Estimated by a model fitted to DFT

| formula | symmetry | system | theory | result |
|---|---|---|---|---|
| 4H-SiC | P63mc | complex of Zn at a Si site and an extra, interstitial Cl atom | ML-HSE06 | binding energy in the neutral charge state 4.1 eV |
| monoclinic HfO2 | - | single W atom replacing Hf adjacent to Ti at a site normally held by Hf | ML-HSE06 | reaction energy gain for Ti_Hf(-2) + W_Hf(-1) → Ti_Hf–W_Hf(-3) -0.37 eV |
| cubic In2O3 | - | Be_In-Sc_In pair | ML-predicted HSE06 | binding energy (positive if they attract) (Be_In(0) + Sc_In(0) → Be_In–Sc_In(0)) 0.18 eV |
| β-Ga2O3 | - | complex of a Li_Ga substitution and an extra, interstitial Ni atom | ML-HSE06 | binding energy (positive if they attract) (Li_Ga(-2) + Ni_i(+1) → Li_Ga–Ni_i(-1)) 1.72 eV |
| α-Al2O3 | - | C on Al's site next to Nb on Al's site | ML-HSE06 | binding energy of the pair in charge state -1 2.02 eV |
| rhombohedral LaAlO3 | - | Ga substituting for La and P substituting for La on neighbouring sites | ML-estimated HSE06 | binding energy (positive if they attract) (between neutral defects) 0.7 eV |
| beta-Si3N4 | P63/m | As on Si's site next to interstitial O | ML-HSE06 | binding energy (positive if they attract) (As_Si(-1) + O_i(-2) → As_Si–O_i(-3)) -0.31 eV |
| bulk hexagonal BN | - | complex of a Ta atom occupying a B site and interstitial Li | surrogate HSE06 | neutral complex dissociation energy 2.44 eV |
| SiGe, ordered as zinc blende (the real alloy is random) | - | Ga_Si substitutional defect and Li on the Ge sublattice side by side | ML-HSE06 | binding energy (positive if they attract) (between neutral defects) 0.78 eV |
| wurtzite GaN | - | nearest-neighbor pair of a C interstitial and As in place of one N atom | ML-predicted HSE06 | defect-pair binding energy for As_N(0) + C_i(+1) → As_N–C_i(+1) 0.37 eV |
| HfSiO4 | I41/amd | F_O-Si_Hf pair | ML-HSE06 | energy released by the reaction F_O(+1) + Si_Hf(-2) → F_O–Si_Hf(-1) 1.8 eV |
| C | Fd-3m | Ga_C-V_C complex | surrogate HSE06 | pair binding energy at total charge 0 7.66 eV |